{"formula": "K2ZnSb(SH)S3", "sg": "P-1", "case": "Cl on S's site", "xc": "ML-HSE06", "remark": "further charges may be stable", "transition level above valence band (0/-1) [eV]": 2.30}
{"formula": "tetragonal AgGe2AlTe4", "sg": "I-42m", "case": "silver vacancy", "xc": "ML-DD-RSH-CAM", "remark": "further charges may be stable", "transition level above valence band (0/-1) [eV]": 0.00}
{"formula": "SrAl2Sb2O7", "sg": "R32", "case": "Sn on Sb's site", "xc": "ML-HSE06", "remark": "further charges may be stable", "transition level above valence band (0/-1) [eV]": 1.92}
{"formula": "rhombohedral Ge8Te7Se", "sg": "R3m", "case": "germanium vacancy", "xc": "ML-HSE06", "remark": "further charges may be stable", "transition level above valence band (0/-1) [eV]": 0.00}
{"formula": "orthorhombic MoZn2O4", "sg": "Fddd", "case": "interstitial oxygen", "xc": "ML-HSE06", "remark": "further charges may be stable", "transition level above valence band (0/-1) [eV]": 0.92}
{"formula": "La2Cu2O5", "sg": "Pm", "case": "O vacancy", "xc": "ML-r2SCAN with HSE06 band edges", "remark": "further charges may be stable", "transition level above valence band (0/-1) [eV]": 1.84}
{"formula": "YOF", "sg": "P4/nmm", "case": "Nb on Y's site", "xc": "ML-r2SCAN with HSE06 band edges", "remark": "further charges may be stable", "transition level above valence band (0/-1) [eV]": 5.26}
{"formula": "Rb4SiO4", "sg": "C2/c", "case": "O vacancy", "xc": "ML-DD-RSH-CAM", "remark": "further charges may be stable", "transition level above valence band (0/-1) [eV]": 6.79}
{"formula": "lapieite (NiCuSbS3)", "case": "substitutional carbon on the antimony site", "xc": "ML-r2SCAN with HSE06 band edges", "remark": "further charges may be stable", "transition level above valence band (0/-1) [eV]": 0.35}
{"formula": "orthorhombic AlMg2NaSe4", "sg": "Pmn21", "case": "selenium vacancy", "xc": "ML-HSE06", "remark": "further charges may be stable", "transition level above valence band (0/-1) [eV]": 3.62}
{"formula": "monoclinic CuLiSi2B12", "sg": "Cc", "case": "boron vacancy", "xc": "ML-r2SCAN with HSE06 band edges", "remark": "further charges may be stable", "transition level above valence band (0/-1) [eV]": 1.22}
{"formula": "monoclinic SnSe2", "sg": "P21/c", "case": "substitutional nitrogen on the selenium site", "xc": "ML-r2SCAN+rVV10 with HSE06 band edges", "remark": "further charges may be stable", "transition level above valence band (0/-1) [eV]": 0.91}
{"formula": "cubic Al3GaN4", "sg": "P-43m", "case": "substitutional magnesium on the aluminum site", "xc": "ML-HSE06", "remark": "further charges may be stable", "transition level above valence band (0/-1) [eV]": 0.75}
{"formula": "orthorhombic SnCa2", "case": "substitutional zinc on the tin site", "xc": "ML-r2SCAN with HSE06 band edges", "remark": "further charges may be stable", "transition level above valence band (0/-1) [eV]": 0.15}
{"formula": "trigonal W2NaRb3O8", "sg": "P-3m1", "case": "substitutional magnesium on the rubidium site", "xc": "ML-r2SCAN with HSE06 band edges", "remark": "further charges may be stable", "transition level above valence band (0/-1) [eV]": 5.82}
{"formula": "stannite SnMgCu2S4", "case": "substitutional aluminum on the tin site", "xc": "ML-r2SCAN with HSE06 band edges", "remark": "further charges may be stable", "transition level above valence band (0/-1) [eV]": 0.10}
{"formula": "monoclinic SbPO4", "sg": "P21/m", "case": "substitutional tin on the antimony site", "xc": "ML-r2SCAN+rVV10 with HSE06 band edges", "remark": "further charges may be stable", "transition level above valence band (0/-1) [eV]": 1.99}
{"formula": "tetragonal LiBSe2", "sg": "I-42d", "case": "substitutional vanadium on the lithium site", "xc": "ML-r2SCAN with HSE06 band edges", "remark": "further charges may be stable", "transition level above valence band (0/-1) [eV]": 2.76}
{"formula": "K2Ba4Sn3O9", "sg": "F-43m", "case": "interstitial O", "xc": "ML-r2SCAN+rVV10 with HSE06 band edges", "remark": "further charges may be stable", "transition level above valence band (0/-1) [eV]": 1.36}
{"formula": "BaNbCu3B4Se11", "sg": "P2/m", "case": "interstitial Nb", "xc": "ML-HSE06", "remark": "further charges may be stable", "transition level above valence band (0/-1) [eV]": 1.30}
{"formula": "trigonal CuZr2AcTe5O22", "sg": "P312", "case": "substitutional nitrogen on the oxygen site", "xc": "ML-HSE06", "remark": "further charges may be stable", "transition level above valence band (0/-1) [eV]": 2.20}
{"formula": "trigonal CaSb4Te7", "sg": "P-3m1", "case": "antisite antimony on the tellurium sublattice", "xc": "ML-DD-RSH-CAM", "remark": "further charges may be stable", "transition level above valence band (0/-1) [eV]": 0.00}
{"formula": "SiSe2", "sg": "P21/c", "case": "Al on Si's site", "xc": "ML-HSE06", "remark": "further charges may be stable", "transition level above valence band (0/-1) [eV]": 0.62}
{"formula": "orthorhombic VMgAgO4", "sg": "Pnma", "case": "substitutional silicon on the vanadium site", "xc": "ML-r2SCAN with HSE06 band edges", "remark": "further charges may be stable", "transition level above valence band (0/-1) [eV]": 1.02}
{"formula": "CuTe3TlS5", "sg": "P1", "case": "Cu vacancy", "xc": "ML-r2SCAN with HSE06 band edges", "remark": "further charges may be stable", "transition level above valence band (0/-1) [eV]": 0.14}
{"formula": "monoclinic In2GaAs3", "sg": "Cc", "case": "interstitial arsenic", "xc": "ML-r2SCAN with HSE06 band edges", "remark": "further charges may be stable", "transition level above valence band (0/-1) [eV]": 0.76}
{"formula": "3C-AlN", "case": "substitutional carbon on the nitrogen site", "xc": "ML-r2SCAN with HSE06 band edges", "remark": "further charges may be stable", "transition level above valence band (0/-1) [eV]": 2.09}
{"formula": "monoclinic In4Al4As7N", "sg": "Cm", "case": "substitutional magnesium on the aluminum site", "xc": "ML-r2SCAN with HSE06 band edges", "remark": "further charges may be stable", "transition level above valence band (0/-1) [eV]": 0.06}
{"formula": "hexagonal InN", "sg": "P63mc", "case": "substitutional magnesium on the indium site", "xc": "ML-r2SCAN with HSE06 band edges", "remark": "further charges may be stable", "transition level above valence band (0/-1) [eV]": 0.04}
{"formula": "hexagonal SnCuTb3S7", "sg": "P63", "case": "substitutional aluminum on the tin site", "xc": "ML-HSE06", "remark": "further charges may be stable; 4f levels left out", "transition level above valence band (0/-1) [eV]": 0.25}
{"formula": "monoclinic GdSbO4", "sg": "C2/c", "case": "interstitial antimony", "xc": "ML-r2SCAN with HSE06 band edges", "remark": "further charges may be stable", "transition level above valence band (0/-1) [eV]": 3.82}
{"formula": "ZnC2O4", "sg": "P21/c", "case": "N on O's site", "xc": "ML-HSE06", "remark": "further charges may be stable", "transition level above valence band (0/-1) [eV]": 1.93}